Machine-learning estimates, not calculations

At the ML-HSE06 level, In substituting for Hf directly beside a single Fe interstitial in monoclinic HfO2 shows a binding energy (positive if they attract) (In_Hf(-1) + Fe_i(+2) → In_Hf–Fe_i(+1)) of 0.81 eV.